Estimated by a model fitted to DFT

[ML-predicted r2SCAN] HfO2, -4 state of substitutional Fe on the Hf sublattice diffusing with a Hf vacancy, polar orthorhombic: kinetic barrier to long-range diffusion = 2.44 eV
[surrogate HSE06] 3C-SiC, Be on Si's site next to P on Si's site: binding energy with pair and constituents neutral = 2.37 eV